Throughout this document, values are a machine-learned model's estimates of what the named functional would produce, not calculations or measurements. Some random noise has been added.

For Te on O's site next to interstitial W in α-Al2O3 (R-3c), the binding energy of the complex for neutral defects (energy released on pairing) at the ML-HSE06 level of theory is 0.4 eV.
The ML-HSE06 value of the E_bind (neutral defects, energy released on pairing) for Ni on W's site next to interstitial Cr in 2H-WS2 (P63/mmc) is 4.4 eV.
Note on the (V_O + Cr_i) complex in rhombohedral lanthanum aluminum oxide: binding energy (positive if they attract) (between neutral defects) with ML-HSE06 is about 2.47 eV.
For S_P-Ca_In in ZB indium phosphide, we find the ML-HSE06 binding energy (positive if they attract) (between neutral defects) to be about 2.1 eV.
Result for a defect pair of substitutional Sb on the N site and Zn in an interstitial position in h-BN (P6₃/mmc), ML-HSE06 level, binding energy of the complex (energy cost of separating the pair) for neutral pair from neutral constituents: 1.3 eV.
The ML-HSE06 association energy for neutral defects (energy released on pairing) for Se on O's site next to interstitial Zn in tetragonal SrTiO3 (I4/mcm) is about 0.6 eV.
Turning to a nearest-neighbor Nb$_{\mathrm{B}}$–Sb$_{\mathrm{As}}$ pair in zinc-blende boron monoarsenide, the ML-HSE06 association energy (neutral pair from neutral constituents, isolated defects minus complex) amounts to 0.8 eV.
Here the pairing energy (neutral pair from neutral constituents, energy cost of separating the pair) for the S_i–As_O pair in anatase titanium(IV) oxide is given by ML-HSE06 as 2.3 eV.
In this work, the association energy (neutral defects, isolated defects minus complex) for B on In's site next to interstitial vanadium in CuAu-I ordered InGaAs2 (P-4m2, an ordered alloy) at the ML-HSE06 level is 1.2 eV.
The ML-HSE06 complex binding energy for neutral pair from neutral constituents (positive if bound) for the complex formed by H incorporated on the O sublattice and interstitial W in beta-gallium oxide (C2/m) is 2.1 eV.
In ML-HSE06, the E_bind (positive if bound) for neutral defects associated with the (H_{O}–Bi_{In}) defect complex in IGZO (InGaZnO4) (P2/m, monoclinic, atomically ordered alloy) is 1.9 eV.
Applied to Sn on Ti's site next to interstitial Sc in rutile TiO2 (P42/mnm), ML-HSE06 gives the binding energy of the complex (neutral defects, positive = bound) as about 0.67 eV.
